Estimated by a model fitted to DFT

Crystal; Symmetry; Case; Functional; Result
SiC; -; interstitial In atoms carrying total charge +3, 3C; ML-predicted r2SCAN; migration barrier 3.46 eV
monoclinic HfO2; P21/c; Mg on Hf's site next to interstitial K; ML-predicted HSE06; neutral binding energy 4.9 eV